CsNaLaTaO$_5$ (P4/nmm), Cs_Na–Na_Cs double antisite, charge: 0
functional: ML-DFT-r2SCAN
swap energy ΔE$_{swap}$ for two nearby atoms: 2.42 eV

In0.5Al0.125Ga0.375Sb/In0.1875Al0.8125Sb on InAs(001)
functional: ML-HSE06 + spin-orbit coupling
remark: this method failed a lab check
ΔE$_c$ (second layer relative to the first layer): 0.39 eV

SrPuO$_2$(SeO$_3$)$_2$ (P$\bar{1}$)
functional: ML-r2SCAN+U
remark: without LO-TO splitting
highest Γ-point phonon frequency: 911 cm^-1

1L WSe$_2$ channel with an amorphous Nd$_{0.7}$Hf$_{0.3}$O$_{1.65}$ dielectric
functional: ML-r2SCAN with hybrid band edges
remark: a learned potential made the glass; this method failed a lab check; 4f levels left out
electron barrier height: 2.76 eV

Ni$_7$Ge$_4$ (P$\bar{6}$m2)
functional: ML-DFT-HSE06
predicted bandgap energy: 0.00 eV

tetragonal Pt$_2$Si(112)/h-YInO$_3$(10$\bar{1}$0) interface
functional: ML-r2SCAN+rVV10
remark: this method failed a lab check
interfacial work of separation: 1.63 J/m^2

CaNi$_4$Ag (F$\bar{4}$3m)
functional: ML-DFT-r2SCAN
direction-averaged coefficient of linear thermal expansion (CLTE) at room temperature: 14.5 ppm/°C

ordered Ga$_{0.5}$In$_{0.5}$Cu$_2$ (F$\bar{4}$3m)
functional: ML-DFT-r2SCAN
modulus of rigidity (G): 47.3 GPa